crystal  space group  case  method  remark  result
Sn₂SbTe₄  No. 65  -  ML-r2SCAN+rVV10  without LO-TO splitting  highest phonon wavenumber at q = 0 (without LO–TO splitting) 143 1/cm
(010) Tl₂SiS₅ surface  No. 58  -  ML-DFT (r2SCAN)  -  surface energy γ 0.13 J/m^2
Rb₄Ho₃PbIBr₁₄  No. 2  -  ML-r2SCAN+rVV10  -  electron band mass 2.19 m₀
junction between LaInO₃ and BiScO₃ grown on BaSnO₃(001)  -  -  an ML model of a dielectric-dependent hybrid with spin–orbit coupling  this method failed a lab check  CBO (BiScO₃ − LaInO₃) -0.74 eV
(001) WGeP surface  No. 107  -  ML-RPBE  -  adsorption energy of atomic oxygen at the GGA-RPBE level -0.08 eV
RbCdB₃O₆  No. 15  Cd_B + B_Cd antisite pair, charge: 0  ML-DFT (r2SCAN)  -  formation energy of a pair of neighbouring anti-site defects 2.85 eV
Sr3CaO4  Cmmm  at 300 K  ML-r2SCAN+rVV10  -  phonon thermal conductivity of the isotopically pure crystal 7.4 W/mK
cubic PbS(100)/rhombohedral AlF₃(101̄4) interface  -  -  ML-r2SCAN+rVV10  this method failed a lab check  ideal work of separation 0.42 J/m^2
W2AlSi3  C2  -  ML-DFT (r2SCAN)  -  bulk elastic modulus 220 GPa
TlInS₂ (thallium indium disulfide)  No. 140  (112) surface plane  ML-DFT (r2SCAN)  -  surface energy γ 0.26 J/m^2
Na₂ZnBr₄  No. 62  Na_Zn + Zn_Na antisite pair, charge: 0  ML-DFT (r2SCAN)  -  formation energy of a pair of neighbouring anti-site defects 1.20 eV
LuIr₂H  No. 12  -  ML-DFT (PBEsol)  -  bulk elastic modulus 204 GPa
amorphous Hf₃₂Al₄O₅₂.₆N₁₁.₅  -  -  ML-r2SCAN with HSE06's shift  a learned potential made the glass; this method failed a lab check  predicted Tauc gap 4.07 eV
ZrTiY₂  No. 123  -  ML-DFT (r2SCAN)  -  modulus of rigidity 31.3 GPa
amorphous GeTeS (atomic ratio Ge:Te:S = 29:56:15)  -  -  ML-DFT (r2SCAN)  a learned potential made the glass  ε(0) 20.9
single-layer WSSe (S side down) on a HfN(100) electrode  -  -  ML-r2SCAN+rVV10  -  unrelaxed interfacial cleavage energy 1.42 J/m^2
La₃YO₆  No. 148  manganese incorporated on the yttrium sublattice, at the chemical potential limit most favorable to the defect  ML-r2SCAN with HSE06 band edges  further charges may be stable  ΔH_f (E_F = E_VBM + E_g/2) 0.85 eV
Ca2P2O7  P-1  (011) surface, from the bulk band edges  ML-hybrid DFT (HSE06)  -  valence band maximum below the vacuum level 7.84 eV
Fe₂ScTe₂  No. 164  -  ML-r2SCAN+rVV10  -  bulk elastic modulus 42.3 GPa
Cu₂ZnSnS₄ (copper zinc tin sulfide)  No. 7  temperature: 300  ML-DFT (r2SCAN)  -  isotopically pure average lattice thermal conductivity at 300 K (r2SCAN, BTE) 8.5 W/mK
amorphous Si₂₇.₈Ta₈.₃O₃₉N₂₄.₉  -  -  an ML model of a learned potential  -  dens. 3.98 g cm⁻³
Hg16Cd15PdO16Se16  R3  -  ML-DFT (r2SCAN)  -  predicted band gap E_g 0.00 eV
Al₃Bi₂Ru₂Pt₂  No. 55  -  ML-DFT (r2SCAN)  -  intraband plasma frequency 3.38 eV
AgMg2AlTe4  I-42m  Hf on Mg's site  ML-DD-RSH-CAM  further charges may be stable  ε(1+/0) − E_v 2.01 eV
Ba2CaWO6  P21/c  (010) surface, from the bulk band edges  ML-DFT (r2SCAN)  -  valence band maximum below the vacuum level 6.19 eV
amorphous GeAsSe (atomic ratio Ge:As:Se = 12:27:61)  -  -  ML-r2SCAN with HSE06's shift  a learned potential made the glass; this method failed a lab check  predicted Tauc gap 1.67 eV
RhMnCoAl  No. 14  -  ML-DFT (r2SCAN)  -  modulus of rigidity 96 GPa
NbYSn  No. 189  -  ML-DFT (r2SCAN)  -  intrinsic resistivity at 300 K 84 uOhm cm
TbAg₇Sn₂  No. 139  -  ML-DFT (r2SCAN)  4f levels left out  predicted band gap E_g 0.00 eV
Y₄CoOBi₂  No. 10  -  ML-hybrid DFT (HSE06)  -  predicted band gap E_g 0.00 eV
Rb5Ag42  Cmmm  -  ML-r2SCAN+rVV10  -  predicted band gap E_g 0.00 eV
hexagonal TaSi₂(101̄1)/cubic Tl₂PtCl₆(110) interface, coincidence cell 2  -  -  ML-r2SCAN+rVV10  this method failed a lab check  ideal work of separation 0.93 J/m^2